Machine-learning estimates.

ML-r2SCAN+rVV10 gives tetragonal La2Pd2O5(100) covered by trigonal La2O3(0001) (remark: this method failed a lab check) a W_sep of 1.18 J m⁻². ML-r2SCAN+rVV10 gives orthorhombic LaInO3(100) covered by anti-ThCr2Si2-type Gd2BiO2(001) (remark: this method failed a lab check) a W_sep of 2.62 J m⁻². ML-r2SCAN+rVV10 predicts that Fm-3m CaO(100) on Fm-3m Cs2SnCl6(110) (remark: this method failed a lab check) has a W_sep of 0.22 J m⁻². ML-r2SCAN+rVV10 predicts that tetragonal SrMoO4(001) covered by hexagonal GaN(10-10) (remark: this method failed a lab check) has a W_sep of 1.14 J m⁻². ML-r2SCAN+rVV10 gives monoclinic As2Te3(100) covered by tetragonal AgAuF4(112) (remark: this method failed a lab check) a W_sep of 0.54 J m⁻². ML-r2SCAN+rVV10 gives cubic ZnSe(100) covered by rhombohedral KTbS2(10-11) (remark: this method failed a lab check) a W_sep of 0.67 J m⁻². ML-r2SCAN+rVV10 gives defect chalcopyrite ZnIn2Te4(100) covered by cubic Ge(100) (remark: this method failed a lab check) a W_sep of 0.88 J m⁻². ML-r2SCAN+rVV10 predicts that face-centered cubic Pd(111) covered by face-centered cubic Pd(111) (remark: this method failed a lab check) has a W_sep of 3.97 J m⁻².